Task: estimate the ML-DFT-r2SCAN result for a (001) slab of intermetallic TaBi<sub>2</sub>Au in Cmmm, #65.
Answer: adsorption energy of CO calculated with the r²SCAN functional -0.43 eV

Task: estimate the ML-r²SCAN+U result for CuSbF<sub>5</sub> in C2/c, #15.
Answer: ΔE<sub>f</sub> -2.16 eV per atom